ML-DFT-HSE06 gives BiSc3Se6 (C2) a formation energy of -1.54 eV/atom.

ML-DFT-r2SCAN gives melt-quenched amorphous Zr66Cu23Mo11 (remark: a learned potential made the glass) an energy of formation from the elements of 0.06 eV/atom.